Machine-learning estimates for real and hypothetical materials:

crystal & symmetry & system & functional & remark & result \\
\hline
tetragonal NiRhMn₂ & P4/mmm & - & ML-DFT-r2SCAN & - & energy of formation -0.37 eV/atom \\
ZrCu3Zn9 & C2/m & (10-1) surface & ML-BEEF-vdW, on RPBE's structures & - & adsorption energy of H by BEEF-vdW -0.30 eV \\
Cr4GaTe4Se4 & Cmcm & - & ML-DFT-r2SCAN & without LO-TO splitting & top optical phonon 278 cm-1 \\
orthorhombic NiGa₆ZnO₆ & Pnnm & - & ML-GW (G0W0 from HSE06) & - & predicted band gap 2.37 eV \\